At the ML-r2SCAN with hybrid band edges level, amorphous Si0.6Ho0.4O1.8 on InP (remark: a learned potential made the glass; this method failed a lab check; 4f levels left out) shows an electron tunneling barrier of 3.52 eV.
At the ML-r2SCAN+rVV10 with HSE06 band edges level, the indium phosphide (110) (F-43m)/Cu2CdSnTe4 (103) (I-42m) heterojunction shows a VBO (InP − Cu2CdSnTe4) of -0.62 eV.
According to ML-r2SCAN+rVV10 with HSE06 band edges, the barium telluride (100) (Fm-3m)/Sr3GeO (010) (Pnma) heterojunction has a VBO (BaTe − Sr3GeO) of -2.14 eV.
According to ML-r2SCAN, Ag3HS2O8 in C2/c has a K0 of 49.5 GPa.
At the ML-r2SCAN+U level, a neutral Ti vacancy (VTi) in Ca14Ti13Se39H4 in Pm (under titanium-rich conditions) shows a ΔEf of 2.13 eV.
At the ML-r2SCAN with HSE06's shift level, amorphous Bi40Ga5Se36Te19 (remark: a learned potential made the glass; this method failed a lab check) shows an estimated optical band gap Eg from the Tauc plot of 1.06 eV.
At the ML-r2SCAN level, Nb2ZrSi2 in Immm shows an estimated band gap of 0.00 eV.
At the ML-r2SCAN+U+rVV10 and HSE06 level, Rh2Te2O7F2 in P-1 shows an εs of 11.6.
At the ML-r2SCANh level, CdK2SiTe2Se2 in Fmm2 (remark: without LO-TO splitting) shows a highest-frequency Γ mode without LO–TO splitting of 396 cm^-1.
At the ML-r2SCAN level, YGe2 in Cmcm shows an average linear thermal expansion coefficient at 300 K of 14.5 ppm/K.
According to ML-r2SCAN, the (101) facet of Fe8GaAl4HSi6BaO26Cl in P1 has a γ_surf of 0.91 J m-2.
At the ML-HSE06+D3 level, InCsBr3 in P2_1/c shows an E_form of -1.34 eV atom⁻¹.
At the ML-r2SCAN with HSE06 band edges level, a N substitutional on O (NO) in dicalcium silicate in P2_1/c (growth conditions most conducive to defect formation) (remark: further charges may be stable) shows a formation energy with the Fermi level at midgap of 1.37 eV.
According to ML-r2SCAN, the (221) facet of L12 SnMg3 has an electron work function of 3.73 eV.
At the ML-r2SCAN+rVV10 with HSE06 band edges level, yttrium fluoride (111) covered by iridium (111) shows an n-type barrier height of 4.87 eV.
According to ML-r2SCAN+U and HSE06, MoU3Sr3O15 in P1 has a high-frequency dielectric constant of 3.81.
At the ML-r2SCAN+rVV10 level, the (001) surface of Y2CrZnAs2O2 in P-4m2 shows an electron work function of 4.51 eV.
At the ML-r2SCAN level, Hf3Sc4O12 in P1 (remark: without LO-TO splitting) shows a highest-frequency Γ mode without LO–TO splitting of 739 cm^-1.
At the ML-r2SCAN level, Cu5Pt6Mn in Cmmm shows an E_form of -0.26 eV atom⁻¹.
According to ML-r2SCAN with HSE06 band edges, a Cr substitutional on Li (Cr_Li) in AlCoVLi in F-43m (remark: further charges may be stable) has an acceptor ionization energy (0/-1) of 0.69 eV.
According to ML-r2SCAN+rVV10, the (0001) facet of Ir3Al3Sc2Ba3 in R-3m has an electron work function of 2.45 eV.
According to ML-r2SCAN, ZnPtCe in I4 (remark: without LO-TO splitting) has a highest-frequency Γ mode without LO–TO splitting of 178 cm^-1.
At the ML-r2SCAN level, CdSiPoC in I2_12_12_1 (300 K) shows a phonon thermal conductivity of the isotopically pure crystal of 4.2 W/m-K.
According to ML-r2SCAN+rVV10 with HSE06 band edges, Fm-3m Al(110) on R-3m Bi2Se3(0001) (remark: this method failed a lab check) has an n-type barrier height of -0.89 eV.
At the ML-r2SCAN level, melt-quenched amorphous silicon germanium hafnium phosphorus oxide (Ge/(Si+Ge+Hf+P) = 0.21, Hf/(Si+Ge+Hf+P) = 0.12, P/(Si+Ge+Hf+P) = 0.11) (remark: a learned potential made the glass) shows a static dielectric constant ε0 of 5.15.
According to ML-r2SCAN with HSE06 band edges, Hf2Pd/cadmium telluride (110) (remark: this method failed a lab check) has an n-type barrier height of -0.08 eV.
According to ML-r2SCANh, Ga7Cu8SbO16 in C2/m has an estimated band gap of 2.08 eV.
According to ML-r2SCAN+rVV10, the Nb2PdTe6 bilayer (remark: this method failed a lab check) has a reversible work of separation per unit interface area of 0.360 J m-2.
At the ML-r2SCAN+U and HSE06 level, MnHgF6 in P1 shows a high-frequency dielectric constant of 2.90.
According to ML-r2SCAN, Rh3Ca2Si4 in Cmcm has a K0 of 131 GPa.
At the ML-r2SCAN level, scandium antimonide/CdZnTe2 (001) shows an areal energy density of the interface of 0.05 J m-2.
According to ML-r2SCAN with HSE06 band edges, rhodium ditelluride/silicon (110) (remark: this method failed a lab check) has an n-type barrier height of 0.57 eV.